Learned estimates of DFT results for real and hypothetical materials (not simulated directly)

At the ML-DD-RSH-CAM level, Se incorporated on the As sublattice in Al1 As1 (space group No. 216) (remark: further charges may be stable) shows a charge-state transition level (0/−1) referenced to the VBM of 2.46 eV.

At the ML-r2SCAN level, Be1 Ni2 Zn1 (space group No. 227) shows an E_f of -0.29 eV/atom.

According to ML-r2SCAN+rVV10, a-Ge31Te22Se47 (remark: a learned potential made the glass) has a Young's modulus E of 17.4 GPa.

At the ML-r2SCAN with hybrid band edges level, amorphous Si0.7Zr0.3O2 on Ge7Sn (remark: a learned potential made the glass; this method failed a lab check) shows a ΔEc (insulator relative to the semiconductor) of 3.93 eV.

According to ML-r2SCAN, Al3Co5NiSb3 (space group P-1) has an E_f of -0.19 eV/atom.

At the ML-r2SCAN+rVV10 level, Ti3SiC2 (10-12) grown on BaSnO3 (110), fit 2 (remark: this method failed a lab check) shows a work per unit area to separate the interface into two free surfaces of 2.99 J/m^2.

At the ML-r2SCAN+rVV10 level, Cr2AlC (0001) grown on ZnO (10-10) (remark: this method failed a lab check) shows a work per unit area to separate the interface into two free surfaces of 2.75 J/m^2.

At the ML-r2SCAN+rVV10 with HSE06 band edges level, a TiIr3 (110)/PbZrO3 (011) Schottky contact (remark: this method failed a lab check) shows a φBn of 1.42 eV.

According to ML-r2SCAN, a GaTi gate electrode on amorphous SiO2 (remark: a learned potential made the glass; this method failed a lab check) has a Φm,eff of 4.22 eV.

According to an ML model of the study of a defect (r2SCAN, against HSE06's band edges), V on Ga's site in Mg2GaSbN4 (space group Pmn21) (remark: further charges may be stable) has a ΔHf of the defect at EF = E_VBM + Eg/2 in its most favorable growth limit of 0.87 eV.

According to ML-HSE06, Ba2 Cu1 Mo1 O6 (space group No. 139) has a high-frequency dielectric constant ε∞ of 4.93.

According to an ML model of the study of adsorption in HSE06+D4 (starting from r2SCAN+rVV10's structures), the (100) Bi2 S6 Sc1 Tl3 surface (space group No. 12) has an energy of adsorption of CO from the D4-corrected HSE06 hybrid functional of -0.23 eV.